Estimates, from a fitted model

For each compound: ML-estimated forbidden gap [eV]; ML-estimated formation enthalpy [eV/atom]; ML-estimated Debye temperature [K]; ML-estimated thermal conductivity [W/(m K)]
praseodymium niobate = 4.5 -3.4 391 2.8
NiHCO2 = 2.9 -0.9 442 4.8
Ag8Sb21As19Pb4S68 = 1.6 -0.24 200 0.62
BiSbHoO4Cl = 2.3 -2.2 301 1.6
CsHf0.53W1.47O6 = 3.5 -2.6 278 1.6
PbS0.94Te0.06 = 0.46 -0.49 191 1.3
Cu2HgGeTeSe3 = 0.68 -0.26 206 1.0
H5Sb3S10 = 2.2 -0.17 188 1.4
Mg0.977Al0.023O = 7.8 -3.1 942 31
BaNd2Ti3S10 = 0.9 -1.9 315 0.58
Te0.1W0.9O3 = 2.8 -2.1 388 6.2
AgHgGeCuO4 = 1.5 -0.9 237 1.4
K2Ga2As5 = 1.3 -0.45 218 1.4
ScZnPO = 1.8 -2.0 445 4.7
GdCa4Ce3O10 = 3.9 -3.6 422 1.8
NaAgZrS3 = 1.9 -1.3 243 0.9
AgAlSnSe4 = 1.8 -0.60 199 0.71
K1.98Ag0.02Ge4O9 = 4.4 -2.1 442 3.4
NaNbS2O7 = 3.5 -1.9 338 2.0
R-3 CdTaTe3 = 0.26 -0.38 151 0.66
Na9Sb7S18 = 1.8 -0.74 224 1.1
P6_3mc Ho0.1Zn0.9O = 3.3 -2.0 407 9
Ti0.99V0.01O2 = 3.2 -3.3 755 7.4
Zn0.94Mg0.06P2H6O5 = 6.4 -1.3 332 1.4
P2_1/c NaNd2TaO6 = 4.4 -3.3 388 1.9
As2Se0.1S2.9 = 2.4 -0.18 202 1.4
CsGdO2 = 4.4 -2.9 282 2.2
Fm-3m Rb0.03Cs2.97NdI6 = 3.8 -1.7 95.1 0.45
Sr3N0.92O0.06Nb0.03Sb0.97 = 1.1 -1.1 289 1.7
Tm0.99Cr0.01V2BiO8 = 2.6 -2.5 354 2.2
Mg2SmGaTe5 = 1.2 -1.0 197 0.8
YbO0.9Se0.1 = 0.46 -3.1 341 2.4